Values estimated by a neural network (not simulated directly).

We ran ML-r2SCAN meta-GGA on Zr₅MgFe₆ (C2/m) and found that its L* (CIELAB colour) is 78.
We ran ML-r2SCAN meta-GGA on SrNb₂Ga₄ (I4/mmm) and found that its L* (CIELAB colour) is 74.
We ran ML-r2SCAN meta-GGA on Ta₄AlC₂ (Cmcm) and found that its L* (CIELAB colour) is 77.
When Ca₃Ni₂Zn₄ (C2/m) is calculated with ML-r2SCAN meta-GGA, the L* (CIELAB colour) is 83.
When Zr₂Nb₂Rh (I4/mmm) is calculated with ML-r2SCAN meta-GGA, the L* (CIELAB colour) is 82.
When Ce₃Zn₂Si₃ (Cmcm) is calculated with ML-r2SCAN meta-GGA, the L* (CIELAB colour) is 74.
When Sc₂Zn₂Cu₁₇Ag (P6mm) is calculated with ML-r2SCAN meta-GGA, the L* (CIELAB colour) is 84.
When SrPd₂Al₂ (P4/nmm) is calculated with ML-r2SCAN meta-GGA, the L* (CIELAB colour) is 88.
We ran ML-r2SCAN meta-GGA on CuNi2O4 (Cmmm) and found that its L* (CIELAB colour) is 64.
We ran ML-r2SCAN meta-GGA on Y₆Ga₁₁Cu₃Si₁₀Ge₁₂ (R3m) and found that its L* (CIELAB colour) is 76.
We ran ML-r2SCAN meta-GGA on Cs₃Hf₉TiBiSb₁₅ (P6/mmm) and found that its L* (CIELAB colour) is 69.
We ran ML-r2SCAN meta-GGA on La2BeNb3Ga3Ni2Mo (P1) and found that its L* (CIELAB colour) is 79.
We ran ML-r2SCAN meta-GGA on Ta2Te3Al (P63/mmc) and found that its L* (CIELAB colour) is 69.
We ran ML-r2SCAN meta-GGA on CaGa5Si3 (P4/nmm) and found that its L* (CIELAB colour) is 84.
We ran ML-r2SCAN meta-GGA on MgAg₈Ge₂ (C2/m) and found that its L* (CIELAB colour) is 87.
When Y₂FeAu₃ (Pmm2) is calculated with ML-r2SCAN meta-GGA, the L* (CIELAB colour) is 78.